Calculated results with some random noise added

Q: What does approximate HSE06 give for Sr substituting for Hf next to Ta at a Hf site in polar orthorhombic HfO2 (remark: some electrons of Sr_Hf–Ta_Hf(-6) may be the host's own; Sr_Hf–Ta_Hf(-6) may not be converged; Sr_Hf–Ta_Hf(-7) may not be converged; some electrons of Sr_Hf–Ta_Hf(-7) may be the host's own)?
A: The position of the -6/-7 level above the VBM is 6.45 eV.

Task: estimate the approximate HSE06 result for a single C vacancy next to the Ge_Si substitutional defect in 4H-SiC.
Answer: 0/-1 level, VBM-referenced 2.78 eV